Surrogate-model predictions for materials that may not exist.

Task: estimate the ML model of a learned potential result for a-Si<sub>0.5</sub>Y<sub>0.3</sub>Sc<sub>0.2</sub>O<sub>1.622</sub>N<sub>0.085</sub>.
Answer: density 3.55 g/cc

Q: What does an ML model of a learned potential give for amorphous 50.4Ta<sub>2</sub>O<sub>5</sub>-37.4SiO<sub>2</sub>-12.2Y<sub>2</sub>O<sub>3</sub> (mol%)?
A: The density is 5.71 g/cc.